Calculated results with some random noise added

Calculations on the nearest-neighbour pair of the V_O defect and Ge at a site normally held by Zr in monoclinic ZrO2 with approximate HSE06 yield a +2/0 charge-state transition energy above the VBM of 2.95 eV.
With approximate HSE06, we obtain for substitutional C on the O site and Ti at a site normally held by Hf side by side in baddeleyite-type HfO2 (remark: C_O–Ti_Hf(+6) may not be converged) a +6/+4 thermodynamic level (from VBM) of 2.4 eV.
With approximate HSE06, we obtain for a Si atom occupying a Ge site paired with a V_O vacancy in α-quartz GeO2 (remark: Si_Ge–v_O(+2) may not be converged) a binding energy (Fermi level at the host's own trapped hole's level) of -0.35 eV.
With approximate r2SCAN, we obtain for W_Ni with a neighbouring V_Ni in fcc Ni a migration barrier (in all three dimensions) of 1.34 eV.
With approximate HSE06, we obtain for the nearest-neighbour pair of C occupying one O site and In at a site normally held by Ga in β-Ga2O3 (remark: C_O–In_Ga(+4) may not be converged) a +4/+3 level, VBM-referenced of 1.96 eV.
Calculations on Ta on interstitial sites [+3] in SnO in P4/nmm (tetragonal) with approximate r2SCAN (remark: r2SCAN's barrier changed by +0.70 eV from the smaller supercell to the larger, so it may not be converged in the cell's size) yield an energy barrier for diffusion (excluding formation) (within the (0 0 1) plane) of 1.56 eV.
With approximate HSE06, we obtain for Si on Hf's site next to a vacancy of Hf in Hf0.5Zr0.5O2 in hafnia's polar orthorhombic form, with Hf and Zr in alternate (001) planes (remark: Si_Hf–v_Hf(+1) can rearrange into a lower defect; the host may rearrange around Si_Hf–v_Hf(+1); a lower state of Si_Hf–v_Hf(+1) may be missing; the host may rearrange around Si_Hf–v_Hf(0)) a thermodynamic +1/0 level above the valence band of 0.56 eV.
With approximate HSE06, we obtain for N substituting for P next to a V_Ga vacancy in zinc-blende GaP in F-43m (remark: N_P–v_Ga can rearrange into a lower defect; v_Ga can rearrange into a lower defect) a complex binding energy, N_P(0) + v_Ga(-1) → N_P–v_Ga(-1) of 0.69 eV.
Calculations on an empty N lattice site paired with the V_Al defect at nearest-neighbour distance in wurtzite AlN with approximate HSE06 (remark: v_Al can rearrange into a lower defect) yield a binding energy of the -2 complex of 2.9 eV.
With approximate r2SCAN, we obtain for Cr interstitial in the +1 charge state in ZnSe in F-43m (zinc-blende, unpaired electrons: 5) a hopping barrier for long-range diffusion (in all three dimensions) of 0.31 eV.
Calculations on the nearest-neighbour pair of a single N atom replacing O and one Al atom in place of a host Y atom in cubic Y2O3 with approximate HSE06 yield a binding energy with the Fermi level at the host's own trapped hole's level of 1.07 eV.
With approximate HSE06, we obtain for Si on Al's site next to Zr on Al's site in alpha-Al2O3 in R-3c (remark: some electrons of Si_Al–Zr_Al(-3) may be the host's own; some electrons of Si_Al(-2) may be the host's own) a fixed-charge binding energy (q = -3) of 1.89 eV.
Calculations on one F atom in place of a host C atom in the first coordination shell of C on the Si sublattice in 4H-SiC in P63mc with approximate HSE06 yield a binding energy (positive if they attract) (Fermi level at the conduction band's bottom) of 2.49 eV.
Calculations on the C_Si-Na_i complex in diamond cubic Si in Fd-3m with approximate HSE06 yield a binding energy with the Fermi level at the valence band's top of -0.1 eV.
Calculations on a nearest-neighbor pair of a H atom at an interstitial site and Cl at a S site in zinc-blende ZnS in F-43m with approximate HSE06 yield a binding energy (positive if they attract) (Fermi level at mid-gap) of -0.04 eV.
With approximate HSE06, we obtain for Co in interstitial configuration in charge state 0 in MgO in Fm-3m (rock-salt, unpaired electrons: 1) an energy barrier for diffusion (excluding formation) (in all three dimensions) of 0.44 eV.